Estimated by a model fitted to DFT

4H-SiC, substitutional Se on the Si sublattice next to a Li interstitial | ML-predicted HSE06 | neutral complex dissociation energy 1.05 eV
HfO2 in Pca21, Mo occupying one Hf site immediately neighbouring Lu occupying one Hf site | estimated HSE06 | energy gain upon Lu_Hf(-1) + Mo_Hf(+2) → Lu_Hf–Mo_Hf(+1) 0.44 eV